AuMn₃(101̄0) surface [P6₃/mmc] | ML-r²SCAN | WF: 4.36 eV
a-ZnO-In₂O₃-Al₂O₃ (molar ratio 83.7:13.4:2.9) | ML-r2SCAN+rVV10 (remark: a learned potential made the glass) | energy of formation from the elements: -1.69 eV/atom
Cd₃Be₆Hf₂Se₁₃S₂(110) surface [Cmc2₁] | ML-r2SCAN+rVV10 | surface energy: 0.47 J m⁻²
TlAcFr₂Te₂S₃ [P4/mmm], temperature: 300 | ML-r²SCAN | κ_L (avg., isotopically pure, 300 K, r2SCAN-BTE): 0.62 W/m-K
cadmium germanium nitride (CdGeN₂) [I4̄2d], Ge-on-Cd antisite (Ge_Cd) | ML-HSE06 (remark: further charges may be stable) | (+/0) level relative to the valence band maximum: 2.05 eV
amorphous La50Sc31Si19 oxide | ML-HSE06 (remark: a learned potential made the glass) | predicted E_g including tail states: 5.25 eV
In₂Mn₃Ti₃Mg₆O₂₀ [Cc] | ML-HSE06 | ε_∞: 4.34
Sc5Si3 on Si(111), with segregated Be | ML-r²SCAN | γ_int: 0.64 J m⁻²
a-TeO₂-La₂O₃-Y₂O₃ (molar ratio 88.9:6.7:4.4) | ML-r²SCAN (remark: a learned potential made the glass) | predicted E_g including tail states: 2.54 eV
CrIn₂O₆ [C2/c] | ML-r²SCAN | predicted band gap: 1.81 eV
Mg₃PBr₃(100) surface [I4₁32] | ML-r²SCAN | valence band maximum below the vacuum level: 5.58 eV
hexagonal Pr(0001)/monoclinic HfO₂(101̄) interface | ML-r2SCAN+rVV10 with HSE06 band edges (remark: this method failed a lab check; 4f levels left out) | electron Schottky barrier: 1.07 eV